Approximate values: calculated results with some random noise added.

Here the W_sep for a Nb(110)/NaCl(110) stack (remark: this method failed a lab check: a work of adhesion's change between two substrates) is given by approximate r2SCAN+rVV10 as 0.9 J m-2.
The entry for a Fm-3m MnO(100)/F-43m InP(110) stack records the approximate r2SCAN+rVV10 W_sep as 0.7 J m-2.
Approximate r2SCAN+rVV10 | a Fm-3m SnF3(100)/F-43m AlSb(100) stack | W_sep | about 1.26 J m-2
Note on a Fm-3m NiSi2(110)/P6/mmm YSi2(10-10) stack: W_sep with approximate r2SCAN+rVV10 is 1.51 J m-2.
With exchange and correlation described by approximate r2SCAN+rVV10, the W_sep for an Ag(111)/SnO(001) stack (remark: this method failed a lab check: a work of adhesion's change between two substrates) is 0.9 J m-2.
For a Pt3Sn(111)/AlPO4(10−12) stack (remark: this method failed a lab check: a work of adhesion's change between two substrates), approximate r2SCAN+rVV10 gives the W_sep as about 0.83 J m-2.
